Surrogate-model predictions (not first-principles results).

With ML-r²SCAN, we obtain for V2Mn [I4/mmm] a plasma frequency of 5.06 eV.

With an ML model of an optimally tuned hybrid with spin-orbit coupling, we obtain for Mn₆Be₁₂Cd₈Sn₄O₄₅ [#164] an estimated VBM–CBM gap of 2.41 eV.

Calculations on the (11-20) surface of CdGa4P4S [R3m] with ML-r2SCAN+rVV10 yield a γ_surf of 0.91 J m-2.

With ML-r2SCAN+rVV10, we obtain for Te and Bi on each other's sites in Sc5Bi4Te [I4/m] (charge: 0) a ΔE for site exchange of a nearby atom pair of 0.03 eV.

Calculations on Ac4IrCSeI [P3m1] with ML-r2SCAN, quasi-harmonic to first order yield a r²SCAN orientation-averaged coefficient of linear thermal expansion at 300 K of 11.2 10⁻⁶/K.

With an ML model of a dielectric-dependent hybrid with spin–orbit coupling, we obtain for LaGaO₃/PbGe₀.₂₅Ti₀.₇₅O₃ on a (001) BiScO₃ substrate (remark: this method failed a lab check) a conduction band offset (PbTi₀.₇₅Ge₀.₂₅O₃ relative to LaGaO₃) of -1.93 eV.

With ML-r2SCAN+rVV10, we obtain for C₁₄H₁₈N₄O₄ [#14] an average electron effective mass of 5.6 m₀.

With ML-r²SCAN, we obtain for paired V-on-Hf and Hf-on-V antisites in cubic HfV₂O₇ [#205] (charge: 0) a ΔE for site exchange of a nearby atom pair of 2.64 eV.

With ML-r2SCAN+rVV10, we obtain for amorphous Hf48Zr43Ba9 oxide (remark: a learned potential made the glass) a mass density of 7.27 g/cm^3.

With ML-r²SCAN, we obtain for BiSc₇Se₁₂ [#4] (remark: without LO-TO splitting) a highest Γ-point phonon frequency of 287 cm^-1.

Calculations on LaS on 4H-SiC(000-1) with ML-r2SCAN with HSE06 band edges (remark: this method failed a lab check) yield an electron barrier height of 2.75 eV.

With ML-HSEsol, we obtain for CuCo₄InSe₈ [#216] an estimated VBM–CBM gap of 1.08 eV.

With ML-r²SCAN, we obtain for a-HfSiO₄ with a Sb₃Mo metal gate (remark: a learned potential made the glass; this method failed a lab check) a Φm,eff of 4.72 eV.

Calculations on PoO2(O2)·4H2O [C2/c] with ML-r2SCAN+rVV10 (remark: without LO-TO splitting) yield a highest Γ-point phonon frequency of 3775 cm^-1.

With ML-r²SCAN, we obtain for Ba₃ZnRuN₃ [#6] an orientation-averaged linear expansion coefficient α(300 K) of 12.0 10⁻⁶/K.

Calculations on Zn4B6S13 [P-1] with an ML model of a calculation of effective masses (r2SCAN on HSE06's structure, without spin-orbit coupling) yield an average hole effective mass of 1.41 m₀.

With ML-r2SCAN+rVV10, we obtain for a-Ga–As–S (27 at.% Ga, 12 at.% As and 61 at.% S) (remark: a learned potential made the glass) a Young's modulus of 28.9 GPa.

Calculations on Cu₂AuInBi₂ [#63] with ML-r²SCAN yield an enthalpy of formation of 0.03 eV per atom.

With ML-r2SCAN and r2SCAN+rVV10, we obtain for HgZnS₂ [#121] an εs of 14.0.

With ML-r²SCAN, we obtain for Ca₂₁OTe₆S₈F₁₂ [#157] a shear modulus μ of 33.2 GPa.

With ML-r²SCAN, we obtain for GaCr₂V₂Se₈(010) [#44] a Cl adsorption energy (r2SCAN) of -0.56 eV.

Calculations on P63/mmc V2AlC(0001) on Fm-3m LiCl(100) with ML-r2SCAN+rVV10 (remark: this method failed a lab check) yield a work of separation of 0.62 J m-2.

Calculations on amorphous C60H40 at 2.481 g/cm³ with ML-r2SCAN+rVV10 (remark: a learned potential made the glass) yield a Young's modulus of 399 GPa.

With ML-r2SCAN+rVV10 with HSE06 band edges, we obtain for C2/m TaSb2(001) on Pmn21 Cu2MgSiS4(010) (remark: this method failed a lab check) an electron barrier height of 1.53 eV.

With ML-HSE06, we obtain for Au(AsF₆)F [#14] an estimated VBM–CBM gap of 2.82 eV.

With ML-r²SCAN, we obtain for SrAl₂O₄ [#11] a direction-averaged phonon thermal conductivity of the isotopically pure crystal at 300 K from the Boltzmann transport equation with r2SCAN of 14.3 W/m·K.

With ML-r2SCAN+rVV10, we obtain for a-Sc–C–N–H (39 at.% Sc, 25 at.% C, 26 at.% N and 10 at.% H, ρ = 2.764 g/cm³) (remark: a learned potential made the glass) a per-atom formation energy of -0.95 eV per atom.

Calculations on SrZn₃ [#62] with ML-r²SCAN yield a bulk resistivity at room temperature of 45.3 μΩ-cm.

With ML-r2SCAN+rVV10 with HSE06 band edges, we obtain for Ta₂B(001) on MgO(100) (remark: this method failed a lab check) an electron barrier height of 2.39 eV.

Calculations on Bi8TeSe3S2O6 [Pnma] (at 300 K) with ML-r2SCAN+rVV10 yield a lattice contribution to thermal conductivity in the isotopically pure limit of 1.02 W/m·K.

With ML-r2SCAN+rVV10, we obtain for a neutral Pb vacancy in Pb2Bi2Po2S3 [P-3m1] (Pb-rich) an energy of formation of 1.78 eV.

Calculations on La₉Mn₃Cu₁₂O₃₂ [#58] with ML-r2SCAN+U yield an estimated VBM–CBM gap of 0.13 eV.